Please note that all values here are machine-learned estimates of the indicated method's results, not actual calculations or measurements. Some random noise has been added.

In this work, the film-substrate work of separation (including relaxation, with the impurity remaining on the surface where it is more stable) for Sn(100) on ruthenium diboride-type RuB2(210) with 0.50 ML of Mn trapped beneath the film (remark: this method has passed no lab check, and failed one on pairs that react) at the surrogate r2SCAN+rVV10 level is 2.8 J/m².
For the Ir(111)/Al-ended Ti3AlC2(0001) (312 MAX structure) interface with C at a coverage of 1/3 ML (remark: this method has passed no lab check, and failed one on pairs that react), the work of separation at the surrogate r2SCAN+rVV10 level of theory is 3.7 J/m2.
As for a layer of Cd(0001) on a substrate of HfO2(110) (polar orthorhombic hafnia structure) with H at 0.95 monolayer coverage sandwiched between them (remark: not checked against measurements), the impurity-modified work of separation with surrogate r2SCAN comes out at 0.1 J/m2.
Surrogate r2SCAN+rVV10 predicts the separation energy per unit area (after relaxation, impurity kept on the side that minimizes the energy) for an interface holding 13.2 Zr atoms per square nanometre between Sc(0001) and B-ended ZrB2(0001) (aluminium diboride structure) (remark: this method has passed no lab check, and failed one on pairs that react) to be 4.0 J/m2.
The surrogate r2SCAN data give the impurity-modified work of separation for the Ta(110)/Pd2Si(10-11) (Fe2P structure) boundary decorated with O at an areal density of 10.6 nm^-2 (remark: not checked against measurements) as about 0.9 J/m2.
Here the relaxed work of adhesion for a layer of Ni(111) on a substrate of spinel-type ZnAl2O4(001) with Cl at a coverage of 0.40 ML sandwiched between them (remark: this method failed a lab check: a work of adhesion's change between two substrates) is given by surrogate r2SCAN+rVV10 as 0.3 J/m².
With exchange and correlation described by surrogate r2SCAN+rVV10, the impurity-modified work of separation for the interface between Ir(001) and ReO3(110) (rhenium trioxide structure) containing Zr at 0.19 monolayer coverage (remark: this method has passed no lab check, and failed one on pairs that react) is about 2.13 J/m².
For a system consisting of Bi(0001) bonded to Ti-ended 211 MAX-type Ti2AlN(0001) with a sheet density of 6.5e14 B atoms per cm² in between (remark: this method has passed no lab check, and failed one on pairs that react), the surrogate r2SCAN+rVV10 interfacial work of separation is 1.42 J/m².
If surrogate r2SCAN+rVV10 is used for the Ag(001)/Ti2N(101) (anti-rutile structure) boundary decorated with 0.45 ML of Mn (remark: this method has passed no lab check, and failed one on pairs that react), the resulting relaxed separation work (lower of the values for leaving the impurity on the film or on the substrate) is 2.7 J/m².
Applied to a film of Pt(111) on rock salt-type MgO(110) with F at 12.6 atoms per nm² at the interface (remark: not checked against measurements), surrogate r2SCAN gives the work of separation after relaxation as 1.22 J/m2.
The entry for Co(0001) bonded to TaN(110) (rock salt structure) with 3.7 O atoms per square nanometre in between (remark: not checked against measurements) records the surrogate r2SCAN interfacial work of separation (both surfaces relaxed, impurity retained by the one that binds it more strongly) as 2.5 J/m2.
